These calculated values have been blurred a little, so none is exact.

Based on approximate r2SCAN, the transition level above valence band (-1/-2) for Li on Zn's site next to N on Se's site in zinc-blende ZnSe (F-43m) is estimated at 0.74 eV.
Approximate r2SCAN predicts the free energy of segregation to grain boundaries for the Ti(Cr) alloy at 450 K to be about -0.32 eV.
In this work, the metastable transition level below conduction band (-1/-2) for a Si–Ca defect pair (Si<sub>Al</sub>–Ca<sub>Al</sub>) in corundum (Al<sub>2</sub>O<sub>3</sub>) at the approximate HSE06 level is 1.09 eV.
What does approximate r2SCAN give for the binding energy (positive if they attract) (Ge_Si(0) + Li_i(+1) → Ge_Si–Li_i(+1)) of a Li–Ge defect pair (Li<sub>i</sub>–Ge<sub>Si</sub>) in low quartz (SiO<sub>2</sub>)? about 0.10 eV.
Next is Mo<sub>0.75</sub>W<sub>0.25</sub>Se<sub>2</sub>/BiITe bilayer, where approximate r²SCAN+rVV10 with HSE06 band edges puts the electron barrier from the lower sheet into the upper at about 0.8 eV.
Density functional theory with approximate r²SCAN with HSE06 band edges puts the hole barrier for the TiIr/AlN(10-10) interface (remark: this method failed its lab check) at about 2.7 eV.
Note that the approximate HSE06 transition level above valence band (0/-1) for a vacancy–O defect pair (Vac<sub>Si</sub>–O<sub>C</sub>) in 3C-SiC is about 2.25 eV.
The approximate HSE06 value of the binding energy (positive if they attract) (between neutral defects) for an O–F defect pair (O<sub>i</sub>–F<sub>O</sub>) in β-Ga<sub>2</sub>O<sub>3</sub> (remark: F_O–O_i(0) has rearranged away from the named sites) is 1.9 eV.
Within approximate PBE0, the metastable transition level above valence band (-4/-5) for a Ta–C defect pair (Ta<sub>Hf</sub>–C<sub>O</sub>) in o-HfO<sub>2</sub> (Pca2<sub>1</sub>, no. 29) (remark: some electrons of C_O–Ta_Hf(-5) may be the host's own; C_O–Ta_Hf(-5) may not be converged) comes to 6.20 eV.
Entry for a cubic AlP(100)/tetragonal SrO<sub>2</sub>(001) stack: approximate r²SCAN+rVV10 with HSE06 band edges conduction offset (film less substrate) = -1.75 eV.
The value we adopt for the approximate r2SCAN upper bound on the migration barrier (in all three dimensions) of Hf migration by the interstitial mechanism in YOF (R-3m, rhombohedral, charge +2, unpaired electrons: 2) (remark: If the spin changes on the way, to 0 unpaired electrons, the barrier in r2SCAN could be as low as 3.91 eV) is 4.40 eV.
